Estimates for ideal, clean interfaces

ML-estimated r2SCAN+rVV10 gives YPd3(111) on an YPt3(111) substrate a work of separation of 3.82 J/m².